Machine-learning estimates, not calculations

Within ML-estimated HSE06, a complex of Sr occupying one Hf site and the V_Hf defect at nearest-neighbour separation in Hf0.5Zr0.5O2 in hafnia's polar orthorhombic form, with Hf and Zr in alternate (001) planes is found to have an energy gain upon Sr_Hf(0) + v_Hf(0) → Sr_Hf–v_Hf(0) of 1.74 eV. A nearest-neighbor pair of a beryllium atom at an interstitial site and substitutional boron on the silicon sublattice in SiGe, ordered as zinc blende (the real alloy is random) was studied in surrogate HSE06, where its binding energy (positive if they attract) (Fermi level at mid-gap) equals 0.62 eV. The Cu_Y-V_O complex in bixbyite Y2O3 was studied in ML-HSE06, where its charge-conserving binding energy for Cu_Y(-2) + v_O(+2) → Cu_Y–v_O(0) equals 2.46 eV. Within ML-HSE06, a complex of an extra Ni atom between lattice sites and the As-on-C substitution at nearest-neighbour separation in C [Fd-3m] is found to have an energy lowering upon pairing, As_C(+1) + Ni_i(+1) → As_C–Ni_i(+2) of -1.26 eV. Within surrogate HSE06, the O_Ga substitutional defect next to Nb occupying one Ga site in β-Ga2O3 is found to have a binding energy of the -1 complex of 1.9 eV. B on Al's site next to W on Al's site in α-Al2O3 was studied in estimated HSE06, where its complex binding energy, B_Al(0) + W_Al(+2) → B_Al–W_Al(+2) equals 0.58 eV. Pd on Si's site next to interstitial Cu in 3C-SiC [F-43m] was studied in ML-HSE06, where its binding energy (positive if they attract) (Fermi level at the valence band's top) equals 0.27 eV. An empty Si lattice site as a nearest neighbour of substitutional Ga on the Si site in β-Si3N4 was studied in estimated HSE06, where its neutral complex dissociation energy equals 0.87 eV. P on Hf's site next to Te on O's site in monoclinic HfO2 [P21/c] was studied in ML-HSE06, where its stabilization energy of the pair in P_Hf(+1) + Te_O(+4) → P_Hf–Te_O(+5) equals 1.5 eV. Within ML-HSE06, a nearest-neighbor pair of a Li interstitial and Nb substituting for Sn in rutile SnO2 is found to have a binding energy (positive if they attract) (between neutral defects) of -0.27 eV. Within estimated HSE06, a Re atom occupying a Ga site paired with Sc replacing a Ga atom in wurtzite GaN is found to have a binding energy (positive if they attract) (Fermi level at the conduction band's bottom) of 0.2 eV. A single Ga vacancy and Sc on the Ga sublattice side by side in zinc-blende GaAs was studied in surrogate HSE06, where its binding energy evaluated at the conduction band's bottom equals 0.14 eV. Beryllium at a gallium site beside aluminum in place of one gallium atom in zinc-blende GaSb was studied in ML-estimated HSE06, where its equilibrium binding energy at the conduction band's bottom equals -0.02 eV. The Cd_B-Ni_i complex in hexagonal BN was studied in ML-estimated HSE06, where its stabilization energy of the pair in Cd_B(-1) + Ni_i(0) → Cd_B–Ni_i(-1) equals 0.97 eV. Within ML-estimated HSE06, the C_Si-N_i complex in α-quartz SiO2 is found to have a stabilization energy of the pair in C_Si(0) + N_i(+1) → C_Si–N_i(+1) of 1.87 eV. Within ML-HSE06, the Si_Al-C_i pair in wurtzite AlN is found to have a binding energy (positive if they attract) (Si_Al(+1) + C_i(+4) → Si_Al–C_i(+5)) of -2.39 eV.